# Predictions of a model fitted to DFT for known or invented materials (not calculations)

With an ML model of a dielectric-dependent hybrid+SOC, we obtain for the interface of BaTiO$_3$ with Y$_{0.5}$Bi$_{0.5}$Al$_{0.25}$Sc$_{0.75}$O$_3$, (001) orientation, at the in-plane lattice constant of BiScO$_3$ (remark: this method failed a lab check) a ΔE$_v$ (first layer relative to the second layer) of -0.64 eV.